Q: What does ML-r²SCAN+U shifted to the HSE06 gap give for Mg2MnSbO6 [P1]?
A: The ideal PCE at 0.5 μm absorber thickness (direct transitions only) is 4.0 %.

Task: estimate the ML-r²SCAN shifted to the HSE06 gap result for PtSbP [P2_13].
Answer: ideal PCE at 0.5 μm absorber thickness (direct transitions only) 15.2 %

Q: What does ML-r²SCAN shifted to the HSE06 gap give for MgSnF6 [I4/mmm]?
A: The ideal PCE at 0.5 μm absorber thickness (direct transitions only) is 0.0 %.

Task: estimate the ML-r²SCAN+U+rVV10 shifted to the HSE06 gap result for CaTiCl6 [C2/c].
Answer: ideal PCE at 0.5 μm absorber thickness (direct transitions only) 1.4 %

Q: What does ML-r²SCAN+rVV10 shifted to the HSE06 gap give for Rb2BiMnCl6 [Fm-3m]?
A: The ideal PCE at 0.5 μm absorber thickness (direct transitions only) is 2.6 %.

Task: estimate the ML-r²SCAN shifted to the HSE06 gap + spin-orbit coupling result for Li2CaH4 [C2/m].
Answer: ideal PCE at 0.5 μm absorber thickness (direct transitions only) 0.0 %

Task: estimate the ML-r²SCAN+rVV10 shifted to the HSE06 gap result for KAgIn2Cl8 [Pna21].
Answer: ideal PCE at 0.5 μm absorber thickness (direct transitions only) 0.0 %

Q: What does ML-r²SCAN+rVV10 shifted to the HSE06 gap give for O28H16N10MgS4 [I-4]?
A: The ideal PCE at 0.5 μm absorber thickness (direct transitions only) is 0.0 %.

Q: What does ML-r²SCAN+rVV10 shifted to the HSE06 gap give for C17H10P4O5 [C2/c]?
A: The ideal PCE at 0.5 μm absorber thickness (direct transitions only) is 0.0 %.

Q: What does ML-r²SCAN+rVV10 shifted to the HSE06 gap give for TiC6N2H4SCl [Ima2]?
A: The ideal PCE at 0.5 μm absorber thickness (direct transitions only) is 15.3 %.

Task: estimate the ML-r²SCAN shifted to the HSE06 gap result for La3Re2O9 [P-1].
Answer: ideal PCE at 0.5 μm absorber thickness (direct transitions only) 24.3 %

Q: What does ML-r²SCAN+rVV10 shifted to the HSE06 gap give for C13H21BrO4 [P-1]?
A: The ideal PCE at 0.5 μm absorber thickness (direct transitions only) is 0.0 %.

Q: What does ML-r²SCAN+U shifted to the HSE06 gap give for Mg2Sc2Mn3In3F25 [C2]?
A: The ideal PCE at 0.5 μm absorber thickness (direct transitions only) is 0.0 %.

Task: estimate the ML-r²SCAN+rVV10 shifted to the HSE06 gap result for C24H32CdN4O14Se2 [P-1].
Answer: ideal PCE at 0.5 μm absorber thickness (direct transitions only) 0.4 %

Task: estimate the ML-r²SCAN+rVV10 shifted to the HSE06 gap result for C10H7CuBr7O [P-1].
Answer: ideal PCE at 0.5 μm absorber thickness (direct transitions only) 5.8 %

Q: What does ML-r²SCAN shifted to the HSE06 gap give for KAgBa2F6 [C2/c]?
A: The ideal PCE at 0.5 μm absorber thickness (direct transitions only) is 0.0 %.

Q: What does ML-r²SCAN+rVV10 shifted to the HSE06 gap give for C12H16Br2N4Pd [P2_1/c]?
A: The ideal PCE at 0.5 μm absorber thickness (direct transitions only) is 0.3 %.

Task: estimate the ML-r²SCAN+U shifted to the HSE06 gap result for MnV4O5 [P6_3/mmc].
Answer: ideal PCE at 0.5 μm absorber thickness (direct transitions only) 7.0 %

Task: estimate the ML-r²SCAN+rVV10 shifted to the HSE06 gap result for Ba3LaP3 [P2_13].
Answer: ideal PCE at 0.5 μm absorber thickness (direct transitions only) 31.1 %

Task: estimate the ML-r²SCAN+rVV10 shifted to the HSE06 gap result for Pt2CrO6 [P-1].
Answer: ideal PCE at 0.5 μm absorber thickness (direct transitions only) 27.5 %

Q: What does ML-r²SCAN shifted to the HSE06 gap give for Nd2Al8O15 [P2/c]?
A: The ideal PCE at 0.5 μm absorber thickness (direct transitions only) is 0.0 %.

Q: What does ML-r²SCAN shifted to the HSE06 gap give for ScZn2Ag2BiF12 [P-31c]?
A: The ideal PCE at 0.5 μm absorber thickness (direct transitions only) is 0.0 %.

Task: estimate the ML-r²SCAN shifted to the HSE06 gap result for Rb2ZnCo3B3O11 [C2/m].
Answer: ideal PCE at 0.5 μm absorber thickness (direct transitions only) 3.3 %

Task: estimate the ML-r²SCAN+rVV10 shifted to the HSE06 gap result for C20H17P3O3 [P1].
Answer: ideal PCE at 0.5 μm absorber thickness (direct transitions only) 0.0 %